Note: every value here is a machine-learned estimate of the named method's result; none was calculated or measured. Some random noise has been added.

Question: For a single Re atom replacing Si as a nearest neighbour of Mn on the Ge sublattice in SiGe, what is the association energy (energy released on pairing, with all species neutral) in estimated HSE06? Answer: 1.9 eV.
For a system consisting of a vacancy decorated with two B on adjacent substitutional sites in germanium after capturing the Co interstitial (remark: all defects neutral), the estimated HSE06 binding energy of the added interstitial is 3.17 eV.
The predicted neutral-pair binding energy (positive when the pair is more stable than its separate neutral parts) for B substituting for Si as a nearest neighbour of Cu at a site normally held by Si in SiGe, ordered as zinc blende (the real alloy is random), using estimated HSE06, is about 0.2 eV.
With the estimated HSE06 functional, the neutral-state binding energy for the nearest-neighbour configuration of substitutional Pt and Cr occupying one Ge site in germanium works out to 0.6 eV.
We consider Ti at an interstitial site paired with Ag substituting for Si at nearest-neighbour distance in Si (Fd-3m), for which the estimated HSE06 neutral binding energy (referenced to the two isolated neutral defects, positive if pairing is favoured) is 1.83 eV.
As for a single Nb interstitial as a nearest neighbour of one Mn atom in place of a host Ge atom in SiGe, ordered as zinc blende (the real alloy is random), the neutral complex binding energy with estimated HSE06 comes out at about 2.63 eV.
